Estimates for ideal, clean interfaces

Fm-3m YSe(100) on I4/mmm Cs2HgO2(001) / ML-estimated r²SCAN+rVV10 (remark: this method failed a lab check: work of separation) / ideal work of separation (W_sep): 0.3 J m-2
Cr5B3(112) [I4/mcm] deposited on SrZn2P2(10-11) [P-3m1] / ML-estimated r²SCAN+rVV10 (remark: this method failed a lab check: work of separation) / ideal work of separation (W_sep): 2.22 J m-2
LiPb(11-20) [R-3m] deposited on LaRh2(110) [Fd-3m] / ML-estimated r²SCAN+rVV10 / ideal work of separation (W_sep): 2 J m-2
TaO2(100) [P42/mnm] deposited on PdGe(011) [Pnma] / ML-estimated r²SCAN+rVV10 / ideal work of separation (W_sep): 0.79 J m-2
CuAlS2(110) [I-42d] deposited on CsAu(110) [Pm-3m] / ML-estimated r²SCAN+rVV10 / ideal work of separation (W_sep): 0.79 J m-2
Li(110) [Im-3m] deposited on Ca3BiN(110) [Pm-3m] / ML-estimated r²SCAN+rVV10 (remark: this method failed a lab check: work of separation) / ideal work of separation (W_sep): 1.08 J m-2
Cs2ZrCl6(100) [Fm-3m] deposited on GeAsSe(001) [Pnna] / ML-estimated r²SCAN+rVV10 / ideal work of separation (W_sep): 0.16 J m-2
YCu5(10-10) [P6/mmm] deposited on Th2N2Te(102) [I4/mmm] / ML-estimated r²SCAN+rVV10 (remark: this method failed a lab check: work of separation) / ideal work of separation (W_sep): 1.37 J m-2